1. InAs$_{1-x}$P$_{x}$ (x = 0.25)/In$_{x}$Ga$_{1-x}$Sb (x = 0.4375) (substrate: In$_{0.17}$Ga$_{0.83}$As(110)): ML-HSE06 with spin–orbit coupling (remark: this method failed a lab check) VBM of the first layer relative to the second layer -1.0 eV